A fitted model's guesses for known or invented materials

[ML-DFT (r2SCAN)] Ca2TlInO [P4/mmm]: Poisson ratio = 0.251
[ML-DFT (r2SCAN)] Y3Sc5O12 [I212121, no. 24]: elastic constant (C11) = 261 GPa
[ML-DFT (r2SCAN)] SnIn4Zr2C7 [P-3m1, no. 164]: mean interband ε2 from 800 to 2500 nm = 19.5
[ML-DFT (r2SCAN)] Tl3Sr5 [P63/mcm, no. 193]: resistivity times mean free path along best axis = 32.1 ×10⁻¹⁶ Ω m²
[ML-DFT (r2SCAN)] Ca5Sr [Cmmm, no. 65]: elastic constant (C33) = 22 GPa
[ML-hybrid DFT (HSE06)] InAl2NbTiO9 [P-1, no. 2]: estimated band gap with spin-orbit coupling = 4.30 eV
[ML-r2SCAN0] BaCdP2O7 [P-1]: volume = 13.5 Å³/atom
[ML-hybrid DFT (HSE06)] NaPbB₅O₉ [No. 14], Co on the Na site (remark: further charges may be stable): transition level below conduction band (+1/0) = 2.30 eV